Calculated results with some random noise added

At the approximate HSE06 level, the Ba_Hf substitutional defect as a nearest neighbour of S at a site normally held by O in monoclinic HfO2 shows an equilibrium binding energy at the conduction band's bottom of 0.31 eV.
According to approximate HSE06, a nearest-neighbor pair of the N vacancy and Si at a N site in beta-Si3N4 has a binding energy (positive if they attract) (Si_N(+1) + v_N(-1) → Si_N–v_N(0)) of 2.24 eV.
At the approximate HSE06 level, niobium at a zirconium site next to an oxygen atom at an interstitial site in monoclinic ZrO2 shows a binding energy of the complex formed via Nb_Zr(0) + O_i(-2) → Nb_Zr–O_i(-2) of 0.36 eV.
According to approximate HSE06, the N_C-S_C complex in 4H-SiC has a binding energy of the neutral pair of 0.46 eV.
At the approximate HSE06 level, Ta on Hf's site next to interstitial O in HfZrO4 (space group Pc) (an ordered alloy) (remark: the host may rearrange around Ta_Hf–O_i(0)) shows a binding energy in the neutral charge state of 1.97 eV.
At the approximate HSE06 level, C on Ga's site next to interstitial H in wurtzite GaN (space group P63mc) shows a neutral-state association energy of 3.84 eV.
At the approximate HSE06 level, a nearest-neighbor pair of a zinc atom occupying a gallium site and carbon at an oxygen site in β-Ga2O3 shows a binding energy (positive if they attract) (C_O(+4) + Zn_Ga(-1) → C_O–Zn_Ga(+3)) of 2.46 eV.
According to approximate HSE06, an In_Si substitution beside an In atom occupying a Si site in diamond cubic Si has a binding energy (positive if they attract) (In_Si(0) + In_Si(0) → In_Si–In_Si(0)) of 0.89 eV.
At the approximate HSE06 level, Hf on La's site next to a vacancy of La in hexagonal La2O3 (space group P-3m1) (remark: a level of Hf_La(0) may be missing; the host may rearrange around v_La(0)) shows a binding energy for all-neutral constituents of 4.64 eV.
According to approximate HSE06, substitutional C on the O site paired with C at a site normally held by O at nearest-neighbour distance in alpha-Al2O3 (remark: a level of C_O–C_O may be missing) has a binding energy (attraction positive) for C_O(-1) + C_O(-1) → C_O–C_O(-2) of 0.38 eV.
At the approximate HSE06 level, the first-neighbour pair formed by Sb substituting for Si and B substituting for Ge in zinc-blende SiGe (an ordered alloy) shows a Fermi-level-dependent binding energy at the conduction band's bottom of 0.45 eV.